| formula | symmetry | system | method | remark | result |
|---|---|---|---|---|---|
| Zr₄NbN₂ | I4/mmm, #139 | - | ML-DFT-r2SCAN | - | ωp 3.87 eV |
| Ti₄C₃O | P4mm, #99 | (001) facet | an ML model of the study of adsorption in HSE06+D4 (starting from r2SCAN's structures) | - | H* adsorption energy ΔE_ads (hybrid DFT, HSE06+D4) 0.12 eV |
| InₓAl₁₋ₓAs (x = 0.25)/InₓGa₁₋ₓAs (x = 0.5625) heterojunction (substrate: Hg₀.₆₈₇₅Zn₀.₃₁₂₅Se(001)) | - | - | ML-HSE06 with spin–orbit coupling | this method failed a lab check | valence-band edge of In₀.₂₅Al₀.₇₅As above that of In₀.₅₆₂₅Ga₀.₄₃₇₅As -0.29 eV |
| interface between Cu(111) and rock salt-type MgO(001) | - | - | ML-r2SCAN+rVV10 with HSE06 band edges | - | n-type Schottky barrier 3.74 eV |
| Lu₃Si₅/3C-SiC(110) Schottky junction | - | - | ML-DFT-r2SCAN | - | interface energy per unit area 1.78 J/m2 |
| face-centered tetragonal indium | - | titanium dissolved at low concentration | ML-DFT-r2SCAN | - | dissolution energy from the elemental solute 0.28 eV |
| C2/m Hf2Te(001) on Pmna PdP2O6(210) | - | - | ML-r2SCAN+rVV10 with HSE06 band edges | this method failed a lab check | n-type Schottky barrier 2.26 eV |
| monoclinic ScNbO₄(110)/tetragonal BaWO₄(101) junction, fit 2 | - | - | ML-r2SCAN+rVV10 | this method failed a lab check | work of separation 0.97 J/m2 |
| Ba4GaBi | C2/c | Ga and Bi on each other's sites, charge: 0 | ML-DFT-r2SCAN | - | close anti-site pair energy 0.58 eV |
| BYF (BaY₂F₈) | C2/m, #12 | - | ML-DFT-r2SCAN | without LO-TO splitting | highest Γ-point phonon frequency 454 1/cm |
| amorphous SiO₂/HfO₂ stack with an oxide layer whose cations are 75% tantalum and 25% zirconium | - | - | ML-DFT-r2SCAN | a learned potential made the glass; this method failed a lab check; the HfO2 is largely crystalline | ΔVT -0.155 V |
| Sr2CaBN3 | P4/mmm | Be on B's site | ML-r2SCAN with HSE06 band edges | further charges may be stable | acceptor level (0/-) above Ev 0.03 eV |